{"formula": "tetragonal NaHgAsSe4", "sg": "I-4, tetragonal", "xc": "ML-r2SCAN+rVV10", "bulk modulus B_0 [GPa]": 22.0}